Estimates for ideal, clean interfaces

Crystal	Functional	Remark	Separation work [J/m2]
LaZn(110) (Pm-3m)/La(110) (Fm-3m) interface	surrogate r2SCAN+rVV10	-	1.83
Co2Al9(101) (P2_1/c)/MgB7(001) (Imma) interface	surrogate r2SCAN+rVV10	this method failed a lab check: work of separation	3.09